Estimated by a model fitted to DFT

Hf0.5Zr0.5O2 in hafnia's polar orthorhombic form, with Hf and Zr in alternate (001) planes, Lu_Hf-V_Zr complex
functional: ML-predicted HSE06
remark: shallow levels aren't counted
-2/-3 level, VBM-referenced: 1.93 eV

rhombohedral LaAlO3, interstitially diffusing Cr, q = +3
functional: ML-r2SCAN
kinetic barrier to long-range diffusion: 2.06 eV

Si-I, Co_Si-Co_i pair
functional: ML-HSE06
neutral binding energy: 1.32 eV

monoclinic HfO2, As occupying one O site paired with the W_Hf substitutional defect at nearest-neighbour distance
functional: ML-estimated HSE06
binding energy associated with As_O(-1) + W_Hf(0) → As_O–W_Hf(-1): 0.82 eV